Task: estimate the ML-DD-RSH-CAM result for a vanadium-on-La antisite defect in tetragonal La3LuV8Br4O36 in P-42_1m (remark: further charges may be stable).
Answer: (0/+) thermodynamic transition level above the valence band edge 2.14 eV

Task: estimate the ML-DFT-r2SCAN result for amorphous 32.7In2O3–63.9SnO2–3.4Ga2O3 (mol%) (remark: a learned potential made the glass).
Answer: ε(0) 15.3

Q: What does ML-r2SCAN+rVV10 give for monolayer SnS on Mo(111)?
A: The work per unit area to rigidly separate the interface is 3.86 J/m2.

Task: estimate the ML-r2SCAN+rVV10 result for hexagonal Cs12Li4ThU7S24 in P6_3/mmc.
Answer: enthalpy of formation -1.76 eV atom⁻¹

Q: What does ML-r2SCAN+rVV10 give for a (110) slab of tetragonal CuInGeS4 in I-4?
A: The ionization energy is 5.86 eV.

Q: What does ML-r2SCAN+rVV10 give for trigonal Ca8As4SeS in P3?
A: The enthalpy of formation is -1.69 eV atom⁻¹.

Task: estimate the ML-DFT-r2SCAN result for OsB2 on Si(110).
Answer: interfacial energy 1.11 J/m2

Task: estimate the ML-r2SCAN+U result for Ca2SnSrO5 in Cmc21.
Answer: electron effective mass m* 0.42 m₀

Task: estimate the ML-DD-RSH-CAM result for a vacancy on the P sublattice in monoclinic NaCdP in P2/c (remark: further charges may be stable).
Answer: (0/+) thermodynamic transition level above the valence band edge 1.10 eV

Q: What does an ML model of a learned potential give for amorphous Mg65Si35 oxynitride with 38% N?
A: The ρ_mass is 2.86 g cm⁻³.

Q: What does ML-DD-r2SCANH with spin-orbit coupling give for trigonal Cu12NO4(PO4)3 in P3m1?
A: The predicted band-gap energy is 1.80 eV.

Task: estimate the ML-DFT-HSE06 result for orthorhombic HfTe7IrPd10 in Fmm2.
Answer: predicted band-gap energy 0.00 eV

Task: estimate the ML-r2SCAN with HSE06 band edges result for Se vacancy in Y4Se7 in P21/c (in the growth that favours it most) (remark: further charges may be stable).
Answer: defect formation energy at mid-gap 0.58 eV

Task: estimate the ML-r2SCAN+U result for orthorhombic LiFeSb2O7 in Pnna.
Answer: predicted band-gap energy 2.45 eV

Task: estimate the ML-DFT-r2SCAN result for monoclinic Cs2Hg3SiTe6 in C2/c (remark: without LO-TO splitting).
Answer: maximum zone-center phonon frequency (no LO-TO splitting) 365 cm-1

Task: estimate the ML-r2SCAN+rVV10 with HSE06 band edges result for the Pb(001)/CaWO4(112) (scheelite type) interface.
Answer: φBn 1.10 eV

Q: What does ML-r2SCAN+rVV10 give for LiZnCl3 in Cmc21?
A: The enthalpy of formation is -1.69 eV atom⁻¹.

Q: What does ML-r2SCAN+rVV10 give for two-layer LaOI (remark: this method failed a lab check)?
A: The work of separation is 0.257 J/m2.

Q: What does ML-DFT-r2SCAN give for Sr3Th9MnAl in Immm?
A: The predicted band-gap energy is 0.00 eV.

Task: estimate the ML-DFT-r2SCAN result for amorphous Ge57As10S24Se9 (remark: a learned potential made the glass).
Answer: ε(0) 20.2

Q: What does ML-r2SCAN+rVV10 with HSE06 band edges give for LuTaO4(11-1) on a monoclinic ZrO2(11-1) substrate?
A: The valence band offset Ev(LuTaO4) − Ev(ZrO2) is -0.34 eV.

Task: estimate the ML-DFT-HSE06 result for monoclinic RbZnMnCl5 in C2/c.
Answer: predicted band-gap energy 5.18 eV

Q: What does ML-r2SCAN+rVV10 give for Rh(111) on NiGe(111) (MnP structure) (remark: this method failed a lab check)?
A: The work of separation is 3.67 J/m2.

Q: What does ML-r2SCAN+rVV10 give for trigonal ZnWB4P16N16 in P-3m1?
A: The incompressibility is 117 GPa.

Q: What does ML-DFT-PBEsol give for trigonal ORb3C2 in P-3m1?
A: The modulus of elasticity in shear is 6.8 GPa.

Task: estimate the ML-DFT-r2SCAN result for tetragonal CaMgMnSi2SnS8 in I4_1md.
Answer: valence-band hole effective mass 3.4 m₀

Task: estimate the ML-r2SCAN+rVV10 result for a-Ge15In10Se75 (remark: a learned potential made the glass).
Answer: ΔE_form -0.19 eV atom⁻¹

Q: What does ML-HSE06 + spin-orbit coupling give for the Si0.34375Ge0.5625Sn0.09375/Si0.75Ge0.25 heterojunction (substrate: GaAs(001)) (remark: this method failed a lab check)?
A: The valence band offset Ev(Si0.34375Ge0.5625Sn0.09375) − Ev(Si0.75Ge0.25) is 0.36 eV.

Task: estimate the ML-HSEsol result for KLi15AsGa8Al7Te32 in P1.
Answer: predicted band-gap energy 2.02 eV

Task: estimate the ML-DFT-r2SCAN result for orthorhombic Ti5Fe6Al in Immm.
Answer: ωp 3.33 eV

Task: estimate the ML-HSE06 + spin-orbit coupling result for Al0.3125Ga0.6875Sb/In0.125Al0.875As0.375Sb0.625 on GaSb(001) (remark: this method failed a lab check).
Answer: valence band offset Ev(Al0.3125Ga0.6875Sb) − Ev(In0.125Al0.875As0.375Sb0.625) 0.40 eV

Task: estimate the ML-HSE06 + spin-orbit coupling result for the AlAs0.1875P0.8125/In0.3125Al0.6875As heterojunction (substrate: GaAs0.5625P0.4375(001)) (remark: this method failed a lab check).
Answer: conduction band offset Ec(In0.3125Al0.6875As) − Ec(AlAs0.1875P0.8125) 0.27 eV